Machine-learning estimates for possibly hypothetical materials (not simulated directly)

The (101) surface plane of tetragonal Li31MnO8Cl16 [P4mm] (from the bulk band edges) was studied in ML-HSE06, where its valence band maximum below the vacuum level equals 4.4 eV. The (101) surface plane of tetragonal Fe6Sb6O17 [P-4] (from the bulk band edges) was studied in ML-HSE06, where its valence band maximum below the vacuum level equals 5.2 eV. The (001) surface of C12H11NO3 [P-1] (from the bulk band edges) was studied in ML-r2SCAN, where its valence band maximum below the vacuum level equals 5.4 eV. The (110) surface plane of triclinic NiSb3O6 [P1] (from the bulk band edges) was studied in ML-HSE06, where its valence band maximum below the vacuum level equals 5.8 eV.